Sc-Pt-Bi compound ScPtBi in Pnma | ML-DFT-r2SCAN | estimated band gap with SOC 0.00 eV
Sr-Ni-Pd-Sn compound SrNiPdSn₂ in I-4m2 | ML-DFT-r2SCAN | estimated band gap with SOC 0.00 eV
Sr9La12As2Pt7Au6 in P-62m | ML-DFT-r2SCAN | estimated band gap with SOC 0.00 eV
CaZnCdO₂Br₂ in Cm | ML-DFT-r2SCAN | estimated band gap with SOC 2.75 eV
BaTeAs in P21/c | ML-DFT-r2SCAN | estimated band gap with SOC 0.82 eV
strontium iridium germanide (SrIr₃Ge₂) in P6/mmm | ML-DFT-r2SCAN | estimated band gap with SOC 0.00 eV
aluminum tungsten nitride (Al₂W₃N₆) in Cm | ML-DFT-r2SCAN | estimated band gap with SOC 0.73 eV
potassium silver oxide (K₇Ag₅O₂) in Immm | ML-DFT-HSE06 | estimated band gap with SOC 0.68 eV